Calculated results with some random noise added

cubic Y2O3 in Ia-3, vacancy on the O sublattice in the first coordination shell of Zr at a site normally held by Y
functional: approximate HSE06
fixed-charge binding energy (q = -1): 0.38 eV

zinc-blende GaP, S-on-P substitution in the first coordination shell of one O atom in place of a host P atom
functional: approximate HSE06
remark: the host may rearrange around O_P–S_P(0)
energy gain upon O_P(-1) + S_P(+1) → O_P–S_P(0): 1.08 eV

TaN in P-6m2, vacancy-mediated sulfur diffusion, WC-type, on N's site, paired with a vacancy of N
functional: approximate r2SCAN
diffusion barrier (within the (0 0 1) plane): 5.35 eV

monoclinic HfO2, Al_Hf-Sc_Hf complex
functional: approximate HSE06
remark: the host may rearrange around Al_Hf–Sc_Hf(0)
stabilization energy of the pair in Al_Hf(0) + Sc_Hf(0) → Al_Hf–Sc_Hf(0): 1.7 eV

hafnon, HfSiO4, F on O's site next to Si on Hf's site
functional: approximate HSE06
remark: F_O–Si_Hf(-5) can rearrange into a lower defect; some electrons of F_O–Si_Hf(-5) may be the host's own; F_O–Si_Hf(-5) may not be converged; the host may rearrange around F_O(-1)
fixed-charge binding energy for F_O(-1) + Si_Hf(-2) + 2 e⁻ → F_O–Si_Hf(-5): -0.72 eV

zinc-blende InP in F-43m, one O atom in place of a host P atom with the Si_In substitutional defect as its nearest neighbour
functional: approximate HSE06
binding energy (positive if they attract) (O_P(0) + Si_In(+1) + e⁻ → O_P–Si_In(0)): 0.95 eV

bulk hexagonal BN, nearest-neighbour pair of N at a site normally held by B and Be on the B sublattice
functional: approximate HSE06
binding energy of the 0 complex: 1.34 eV

alpha-quartz SiO2 in P3221, one Ga atom in place of a host Si atom adjacent to C substituting for O
functional: approximate HSE06
remark: C_O–Ga_Si(-3) may not be converged; C_O–Ga_Si can rearrange into a lower defect
distance of the -2/-3 level below the conduction band: 2.17 eV

hexagonal La2O3, complex of zirconium in place of one lanthanum atom and a vacancy on the lanthanum site
functional: approximate HSE06
remark: the host may rearrange around Zr_La–v_La(0)
transition level above valence band (0/-2): 2.19 eV

cubic BAs in F-43m, vacant boron site beside a C_As substitution
functional: approximate HSE06
binding energy (positive if they attract) (C_As(-1) + v_B(0) → C_As–v_B(-1)): 0.69 eV

HfZrO4 in Pc, oxygen atom at an interstitial site beside silicon substituting for hafnium, an ordered alloy
functional: approximate HSE06
remark: some electrons of Si_Hf–O_i(-4) may be the host's own; Si_Hf–O_i(-4) may not be converged
transition level above valence band (-2/-4): 5.41 eV

baddeleyite (ZrO2), Ti on Zr's site next to interstitial F
functional: approximate HSE06
remark: the host may rearrange around Ti_Zr–F_i(0); Ti_Zr–F_i can rearrange into a lower defect; the host may rearrange around F_i(0); F_i can rearrange into a lower defect
stabilization energy of the pair in Ti_Zr(0) + F_i(0) → Ti_Zr–F_i(0): 0.34 eV

ZrSiO4 in I41/amd, Al on Si's site
functional: approximate HSE06
+1/0 transition level relative to the CBM (downward): 6.61 eV

zinc-blende ZnS, V_S-H_i pair
functional: approximate HSE06
+3/+1 thermodynamic level (from VBM): 0.15 eV

wurtzite ZnO, Ag on Zn's site next to Na on Zn's site
functional: approximate HSE06
remark: a level of Na_Zn may be missing
complex binding energy for total charge 0: 0.7 eV

beta-Ga2O3 in C2/m, nearest-neighbor pair of a gallium vacancy and aluminum in place of one gallium atom
functional: approximate HSE06
remark: Al_Ga–v_Ga can rearrange into a lower defect
0/-1 charge-state transition energy above the VBM: 1.37 eV

wurtzite GaN, single F atom replacing N directly beside an interstitial H atom
functional: approximate HSE06
transition level above valence band (+3/+1): 0.94 eV

4H-SiC in P63mc, S on C's site next to a vacancy of C
functional: approximate HSE06
association energy for S_C(+1) + v_C(0) → S_C–v_C(+1): 1.58 eV

alpha-Al2O3 in R-3c, Mg_Al-Ti_Al complex
functional: approximate HSE06
binding energy of the -1 complex: 0.17 eV

cubic diamond (C), As on C's site next to S on C's site
functional: approximate HSE06
remark: As_C–S_C(+1) has rearranged away from the named sites; the host may rearrange around As_C–S_C(+1); As_C–S_C(0) has rearranged away from the named sites; the host may rearrange around As_C–S_C(0)
ε(+1/0) − E_V: 2.7 eV

Pt in Fm-3m, Zn_Pt bound to a nearest-neighbour Pt vacancy, fcc
functional: approximate r2SCAN
migration enthalpy (in all three dimensions): 1.12 eV

wurtzite AlN, nearest-neighbor pair of germanium substituting for aluminum and substitutional germanium on the aluminum sublattice
functional: approximate HSE06
energy gain upon Ge_Al(+1) + Ge_Al(+1) → Ge_Al–Ge_Al(+2): -0.61 eV

rock-salt MgO, empty Mg lattice site paired with a vacancy on the O sublattice at nearest-neighbour distance
functional: approximate HSE06
thermodynamic 0/-1 level above the valence band: 3.91 eV

zinc-blende GaAs in F-43m, C on As's site next to N on As's site
functional: approximate HSE06
Fermi-level-dependent binding energy at the valence band's top: -0.21 eV

rhombohedral YOF, Y-site La with an adjacent Y vacancy [-3]
functional: approximate r2SCAN
migration enthalpy (within the (0 0 1) plane): 3.42 eV

diamond cubic Si in Fd-3m, F interstitial directly beside substitutional S on the Si site
functional: approximate HSE06
ε(+1/0) above the valence band maximum: 0.86 eV

2H-WS2, C at a site normally held by S and a vacancy left by a missing S atom on neighbouring sites
functional: approximate HSE06
ε(0/-1) above the valence band maximum: 0.31 eV

zinc-blende GaSb, substitutional zinc on the gallium sublattice next to a H_i interstitial
functional: approximate HSE06
binding energy of the neutral pair: 1.5 eV

quartz-type GeO2, diffusing Sn interstitials in charge state +2
functional: approximate r2SCAN
migration barrier (along [0 0 1]): 0.14 eV

tetragonal SrTiO3, diffusion of interstitial vanadium, 5+ charge state
functional: approximate r²SCAN
migration barrier (in all three dimensions): 2.06 eV

InGaZnO4 in P2/m, vacant Ga site in the first coordination shell of substitutional Hf on the In site, an ordered alloy
functional: approximate HSE06
remark: Hf_In–v_Ga(+2) can rearrange into a lower defect; the host may rearrange around Hf_In–v_Ga(+2); the host may rearrange around Hf_In–v_Ga(+1); Hf_In–v_Ga can rearrange into a lower defect
(+2/+1) level measured from the valence band maximum: 0.14 eV